Predictions of a model fitted to DFT for possibly hypothetical materials (not simulated directly).

We ran ML-r²SCAN+rVV10 on BaTeSF10 (R-3c) and found that its hole mass is 9.0 m_e. We ran ML-DFT-r2SCAN on the (001) V6Mn5Ir surface (Immm) and found that its work function is 4.40 eV. When RhAsO3 (C2) is calculated with ML-DFT-HSE06, the predicted band gap is 2.37 eV. When Sr4CaY3Cu3N8 (P6_3mc) is calculated with ML-DFT-r2SCAN, the plasma frequency is 1.31 eV. We ran an ML model of a dielectric-dependent hybrid with spin–orbit coupling on the La0.5Bi0.5Al0.75Sc0.25O3/NaSbO3 interface, (001) orientation, at the in-plane lattice constant of LaAl0.25In0.75O3 (remark: this method failed a lab check) and found that its electron barrier from the first layer into the second is -2.13 eV. We ran ML-r²SCAN with HSE06 band edges on interstitial P in Ba4GeP4 (P42/nmc) (remark: further charges may be stable) and found that its transition level above valence band (+1/0) is 0.64 eV. We ran ML-r²SCAN+rVV10 on the ML Bi2Te3/VS2 interface and found that its unrelaxed work of separation is 0.29 J/m². When ordered Zr0.2Ti0.8N (I4/m) is calculated with ML-DFT-PBEsol, the resistivity at 300 K is 18.4 μΩ cm. We ran ML-r²SCAN+rVV10 on RuAl(110) in contact with MgF2(110) (rutile structure) (remark: this method failed a lab check) and found that its work of separation is 0.58 J/m². We ran ML-r²SCAN+rVV10 on an orthorhombic CaSO4(010)/rhombohedral PtCoO2(0001) stack (remark: this method failed a lab check) and found that its work of separation is 1.46 J/m². We ran ML-HSE06 with spin–orbit coupling on the AlSb/GaAs1−xSbx (x = 0.625) interface, (001) orientation, at the in-plane lattice constant of InP (remark: this method failed a lab check) and found that its hole barrier from the first layer into the second is -0.12 eV. We ran ML-DFT-HSE06 on La2AgPS4 (I-4) and found that its predicted band gap is 1.79 eV. We ran ML-DFT-r2SCAN on the (110) surface of Cs3LuTe3 (C2/m) and found that its surface energy is 0.14 J/m². We ran ML-r²SCAN, without spin-orbit coupling, over all directions on LuInS3 (I4_1/amd) and found that its mean electron mass is 0.39 electron masses. We ran an ML model of the study of a defect (r²SCAN+rVV10, against HSE06's band edges) on a substitutional N impurity at the S site in MoSeS (P-3m1) (remark: further charges may be stable) and found that its defect's formation energy in mid-gap, under the growth that favours it is 1.21 eV. We ran ML-r²SCAN+rVV10 with HSE06 band edges on cubic C(110) contacted by hexagonal Ti2AlN(0001) (remark: this method failed a lab check) and found that its electron barrier is 4.41 eV. We ran ML-r²SCAN+U on the (131) Ti3Mn2CuO8 surface (C2/m) and found that its surface energy is 0.92 J/m². We ran ML-r²SCAN+rVV10 on La2MgBi3As2 (R-3m) and found that its energy of formation is -0.86 eV per atom. We ran ML-r²SCAN+rVV10 on a-Sb-Ge-Se (36 at.% Ge and 17 at.% Se, balance Sb) (remark: a learned potential made the glass) and found that its formation energy is 0.07 eV/atom. We ran an ML model of a dielectric-dependent hybrid with spin–orbit coupling on the BiGaO3/BiGaO3 interface, (001) orientation, at the in-plane lattice constant of PrScO3 (remark: this method failed a lab check) and found that its hole barrier from the first layer into the second is -0.02 eV. When ZnGeAsP (I2_12_12_1) is calculated with ML-DFT-r2SCAN, the mean electron mass is 0.252 electron masses. When the (100) RbAcSiO4 surface (P2_1/m) (from the bulk band edges) is calculated with ML-DFT-r2SCAN, the ionization potential is 4.34 eV. We ran ML-r²SCAN with HSE06 band edges on Bi vacancy in Tm3Au3Bi4 (I-43d) (in the growth that favours it most) (remark: further charges may be stable) and found that its formation energy with Fermi level in mid gap is 2.14 eV. When 4H-SiC(0001) covered by Fe3Sn is calculated with ML-r²SCAN with HSE06 band edges (remark: this method failed a lab check), the electron barrier is 1.14 eV.